Compound & Symmetry & System & Functional & Remark & Result \\
\hline
La$_2$Pd$_3$Ag & #25 & - & ML-r²SCAN & - & predicted energy gap 0.00 eV \\
K2InNbGe4 & Cc & - & ML-r2SCAN+rVV10 & - & bulk modulus B$_0$ 41.5 GPa \\
monolayer WSSe (Se side down) on NiSi2(111) & - & - & ML-r2SCAN+rVV10 & - & W$_{ad}$ (unrelaxed) 0.36 J/m2 \\
monolayer PtSe2 on VTe2 & - & - & ML-r2SCAN+rVV10 & - & W$_{ad}$ (unrelaxed) 0.29 J/m2 \\
Ta$_5$Si$_3$B & #193 & (11$\bar{2}$0) face & ML-r²SCAN & - & work function Φ 4.58 eV \\
In$_2$Ta$_4$O$_{11}$ & #15 & - & ML-GGA-PBEsol & - & predicted energy gap 1.33 eV \\
glassy As$_{22}$Se$_{56}$Te$_{22}$ & - & - & ML-r2SCAN+D3 & a learned potential made the glass & form. energy 0.04 eV per atom \\
Cs2InMnBr3I3 & I4/mmm & - & ML-r2SCAN+rVV10 & - & predicted energy gap 0.06 eV \\